Machine-learning estimates, not calculations

ML-estimated HSE06 predicts that substitutional Cd on the Hf sublattice next to an extra, interstitial Co atom in monoclinic HfO2 (P21/c) (remark: shallow levels aren't counted) has a transition level below conduction band (-2/-3) of 0.25 eV.